Surrogate-model predictions

When Cu on W's site next to Sb on W's site in bulk 2H-WSe2 is calculated with ML-estimated HSE06, the pair binding energy at total charge -1 is 0.16 eV. When the W_Ga substitutional defect with substitutional Ca on the Ga site as its nearest neighbour in wurtzite GaN is calculated with estimated HSE06, the binding energy (positive if they attract) (Ca_Ga(-1) + W_Ga(+2) → Ca_Ga–W_Ga(+1)) is 1.15 eV.